Dy3Al3Cd4Si2Se3S9 [C2/m], at 300 K; ML-r²SCAN; isochoric heat capacity: 1.54 MJ/(m³ K)
Ca1 Mg3 S6 Sr2 [Pmmn], temperature: 300 K; ML-r²SCAN; isochoric heat capacity: 1.68 MJ/(m³ K)
Nb2 O6 Sr1 [P-31m], temperature: 300 K; ML-r²SCAN; isochoric heat capacity: 2.19 MJ/(m³ K)
Pr1 Rb1 S2 [R-3m], temperature: 300 K; ML-r2SCAN+rVV10; isochoric heat capacity: 1.33 MJ/(m³ K)
Mg2Cr3O8 [P63mc], at 300 K; ML-r2SCAN+U; isochoric heat capacity: 2.86 MJ/(m³ K)
Cu6 Mo2 O25 Si1 Sn3 Ti3 [Cm], temperature: 300 K; ML-r²SCAN; isochoric heat capacity: 2.80 MJ/(m³ K)
Hf5 Li13 N12 Sc1 [P31m], temperature: 300 K; ML-r²SCAN; isochoric heat capacity: 3.02 MJ/(m³ K)
Cd1 Pb2 Se1 Si1 Te3 [P-1], temperature: 300 K; ML-r²SCAN; isochoric heat capacity: 1.24 MJ/(m³ K)
SbSeBr [Pnma], at 300 K; ML-r2SCAN+rVV10; isochoric heat capacity: 1.38 MJ/(m³ K)
Bi2 S1 Te2 [P-3c1], temperature: 300 K; ML-r²SCAN; isochoric heat capacity: 1.24 MJ/(m³ K)
Be1 N2 Ti1 [Pna21], temperature: 300 K; ML-r²SCAN; isochoric heat capacity: 2.66 MJ/(m³ K)
Cd7H12F2 [P-6], at 300 K; ML-r²SCAN; isochoric heat capacity: 2.20 MJ/(m³ K)
Li2 Mo2 O7 [Cmce], temperature: 300 K; ML-r²SCAN; isochoric heat capacity: 2.34 MJ/(m³ K)
RaSb2O6 [Pbam], at 300 K; ML-r²SCAN; isochoric heat capacity: 2.14 MJ/(m³ K)
Ba3 H25 In5 Ra2 [R-3], temperature: 300 K; ML-r²SCAN; isochoric heat capacity: 1.42 MJ/(m³ K)
As1 Br1 Mg1 Te2 [R-3m], temperature: 300 K; ML-r2SCAN+rVV10; isochoric heat capacity: 1.42 MJ/(m³ K)
Br2 C1 N2 Sr2 [C2/m], temperature: 300 K; ML-r²SCAN; isochoric heat capacity: 1.43 MJ/(m³ K)
Rb2 S7 Sb4 [P-1], temperature: 300 K; ML-r2SCAN+rVV10; isochoric heat capacity: 1.35 MJ/(m³ K)
Nb1 O4 Ti1 [Pnc2], temperature: 300 K; ML-r²SCAN; isochoric heat capacity: 2.80 MJ/(m³ K)
Co1 Cu2 Ge1 S4 [I-42m], temperature: 300 K; ML-r²SCAN; isochoric heat capacity: 2.05 MJ/(m³ K)
O4 Se1 Sr1 [I41/a], temperature: 300 K; ML-r²SCAN; isochoric heat capacity: 2.22 MJ/(m³ K)
Li3PO4 [Pmn21], at 300 K; ML-r²SCAN; isochoric heat capacity: 2.75 MJ/(m³ K)
O9 Sr3 V2 Zn1 [P-3m1], temperature: 300 K; ML-r²SCAN; isochoric heat capacity: 2.84 MJ/(m³ K)
Cr1 O6 Te1 Y1 [P-31c], temperature: 300 K; ML-r²SCAN; isochoric heat capacity: 2.45 MJ/(m³ K)
Cu2SiSe3 [Cc], at 300 K; ML-r2SCAN+rVV10; isochoric heat capacity: 1.87 MJ/(m³ K)
Sr3ZnGe2O8 [C2/c], at 300 K; ML-r²SCAN; isochoric heat capacity: 2.39 MJ/(m³ K)
Cs3 In1 O3 [P21/c], temperature: 300 K; ML-r2SCAN+rVV10; isochoric heat capacity: 1.54 MJ/(m³ K)
Ba1 F11 Pd1 Rb1 Te1 [P-1], temperature: 300 K; ML-r²SCAN; isochoric heat capacity: 2.21 MJ/(m³ K)
Na3TiCl6 [P21/c], at 300 K; ML-r2SCAN+U; isochoric heat capacity: 1.68 MJ/(m³ K)
Mn2 O4 Sb1 [C2/c], temperature: 300 K; ML-r2SCAN+U; isochoric heat capacity: 2.62 MJ/(m³ K)
Ag1 Ba3 O6 Sb1 [R-3c], temperature: 300 K; ML-r²SCAN; isochoric heat capacity: 2.11 MJ/(m³ K)
Cu2 Ge1 Te3 Ti1 Zn1 [Cm], temperature: 300 K; ML-r2SCAN+rVV10; isochoric heat capacity: 1.66 MJ/(m³ K)